Machine-learning estimates, not calculations

hexagonal LaCu₂(10-11) covered by tetragonal Mo₂N(001) by ML-r2SCAN+rVV10 -> work of separation W_sep 2.49 J/m^2
hexagonal Nb₃S₄(11-20) covered by orthorhombic ZrPtGe(001) by ML-r2SCAN+rVV10 -> work of separation W_sep 1.61 J/m^2